Surrogate-model predictions

ML-estimated HSE06 predicts that interstitial N paired with Al substituting for Hf at nearest-neighbour distance in monoclinic HfO2 [P21/c] has a binding energy at E_F = the conduction band's bottom of -0.15 eV.